Estimates from a network trained on simulations for possibly hypothetical materials (not first-principles results).

amorphous SiO2/HfO2 with an oxide layer of 50% Sc and 50% Ta, at 10.9×10¹⁴ cations/cm²; ML-r2SCAN (remark: a learned potential made the glass; this method failed a lab check; the HfO2 is largely crystalline); threshold shift -0.094 V
Al2EuTe4 [P4/nbm]; ML-HSE06; predicted band gap 1.83 eV
amorphous Ge80N20 (ρ = 2.815 g/cm³); ML-r2SCAN+rVV10 (remark: a learned potential made the glass); formation energy 0.23 eV/atom
HfRh in contact with ZnO (10-10); ML-r2SCAN with HSE06 band edges (remark: this method failed a lab check); electron barrier -0.30 eV
amorphous Si0.49B0.29Y0.22O0.7N0.7; ML-r2SCAN+rVV10 (remark: a learned potential made the glass); formation energy -2.09 eV/atom
amorphous Sb61Ta24Y12Sc3 oxynitride with 40% N; ML-r2SCAN (remark: a learned potential made the glass); formation energy -1.60 eV/atom
Ga3Ni4MgLa2 [P-4m2]; ML-r2SCAN; predicted band gap 0.00 eV
In2Fe3S2 [R-3m], (10-11) facet; ML-r2SCAN+rVV10; surface energy 0.97 J/m2
Ca8InN4 [I4/m]; ML-r2SCAN; bulk modulus 50.9 GPa
Cs3AsSe3 [Pna21]; ML-r2SCAN+rVV10; mean lattice thermal conductivity with one isotope of each element at 300 K by the Boltzmann equation in r2SCAN 0.267 W/(m K)
amorphous In55Zn32Ga13 oxide; ML-r2SCAN (remark: a learned potential made the glass); static dielectric constant 14.7
InPt2Sc6 [P4/mmm]; ML-r2SCAN; formation energy -0.73 eV/atom
BeZn2O3 [Imm2], Li_Be; ML-DD-RSH-CAM (remark: further charges may be stable); transition level above valence band (+1/0) 1.00 eV
rhombohedral InSe (0001)/RuAl2 (101); ML-r2SCAN+rVV10 with HSE06 band edges; valence offset (film less substrate) -1.09 eV
molybdenum triselenide (MoSe3) [P1]; ML-r2SCAN+rVV10; predicted band gap 0.98 eV
Y2Th2O7 [Fd-3m], Y on Th's site; ML-HSE06 (remark: further charges may be stable); transition level above valence band (0/-1) 0.67 eV
terbium sesquiselenide (Tb2Se3) [Cc]; ML-r2SCAN+rVV10; electron effective mass 0.57 m_e
Nb7TaNa8O24 [R3], Nb and Ta on each other's sites, charge: 0; ML-r2SCAN; energy to exchange two nearby atoms -0.06 eV
Ti3GaN [Pm-3m]; ML-r2SCAN, quasi-harmonic to first order; mean linear thermal expansion at 300 K by r2SCAN 6.3 10⁻⁶/K
amorphous TiO2–La2O3–HfO2 (66.2 mol% TiO2, 27.4 mol% La2O3, 6.4 mol% HfO2); ML-r2SCAN+rVV10 (remark: a learned potential made the glass); density 5.39 g/cm³
Ti12MnCu3Pd4 [P4mm]; ML-r2SCAN; plasma frequency 3.09 eV
Al-terminated Ti2AlN (0001) (211 MAX structure) covered by Ir (001); ML-r2SCAN+rVV10 (remark: this method failed a lab check); work of separation 5.62 J/m²
GaRh2Zr3 [P4/mmm]; ML-r2SCAN; formation energy -0.70 eV/atom
Sb3Pt on amorphous Al2O3; ML-r2SCAN (remark: a learned potential made the glass; this method failed a lab check); effective work function 4.73 eV
Zr3BN5 [P3], neutral V_Zr, zirconium-rich environment; ML-r2SCAN; formation energy 8.03 eV
zinc gallium sulfide (ZnGa2S4) [I-4], at a temperature of 300 K; ML-r2SCAN; isotopically pure lattice thermal conductivity 15.1 W/(m K)
amorphous SiO2–B2O3–Al2O3 (63 mol% SiO2, 20.5 mol% B2O3, 16.4 mol% Al2O3); ML-r2SCAN+rVV10 (remark: a learned potential made the glass); Young's modulus 59 GPa
HfPO3 [P21/c]; ML-r2SCAN+U; hole mass 1.45 m_e
Nb3C2 [P-3m1], (0001) facet; ML-r2SCAN; adsorption energy of Cl by r2SCAN -2.85 eV
GdHfNbO6 [R3m]; ML-r2SCAN; electronic permittivity by r2SCAN 4.70
Zn3SSe2 [Cc], Ag_Zn; ML-DD-RSH-CAM (remark: further charges may be stable); transition level above valence band (0/-1) 0.90 eV
amorphous GeO1.66N0.23; an ML model of a learned potential; density 3.43 g/cm³